Estimates, from a fitted model

Columns: ML-estimated lattice parameter [Å]; ML-estimated bulk modulus [GPa]; ML-estimated total thermal conductivity [W/(m K)]; ML-estimated enthalpy of formation from the elements [eV/atom]; ML-estimated hardness [GPa]
NbNd2FeTe7 (space group Fd-3m): 10.92, 53, 0.66, -0.9, 2.43
AuDySb (space group P63/mmc): 4.553, 80, 1.73, -0.9, 3.02
ZrMgSb (space group F-43m): 4.281, 74, 14.6, -0.66, 3.87
La3CuInS7 (space group P63): 10.48, 59, 0.99, -1.8, 3.83
VCo₂Ge (space group Fm-3m): 5.687, 210, 15.1, -0.32, 7.8
CsPb0.9K0.04F2.96 (space group Pm-3m): 5.134, 33, 0.78, -2.6, 1.41
ErMgAl (space group I4/mmm): 7.45, 64, 8.0, -0.35, 3.16
NiYAsO (space group P4/nmm): 3.875, 110, 4.09, -2.0, 5.2
Ga2O (space group P6/mmm): 3.910, 64, 19.8, -1.0, 3.31
NiPSe (space group P213): 5.753, 100, 18.5, -0.38, 7.5
Al₆KH₆ (space group Fm-3): 10.68, 32, 4.10, -0.10, 2.75
Ga₃Sr (space group Pm-3m): 4.749, 50, 17.9, -0.42, 3.29
FeGdTeO₆ (space group P-31c): 5.250, 140, 4.77, -2.2, 7.3
Mg₀.₉₂Cd₀.₀₈PPt₅ (space group P4/mmm): 3.892, 200, 26.0, -0.55, 3.91
Gd₀.₈₅Y₀.₁₅MgPt (space group P-62m): 7.72, 80, 12.7, -0.9, 3.98
K₄Mo₃O₁₂Sr (space group Im-3m): 8.59, 36, 1.72, -2.3, 2.56